Values estimated by a neural network for known or invented materials:

BaO(001) covered by W(110) / ML-r²SCAN+rVV10 with HSE06 band edges / electron barrier 0.45 eV
La5W2O12 (#12) / ML-r²SCAN+rVV10 / formation energy -3.36 eV/atom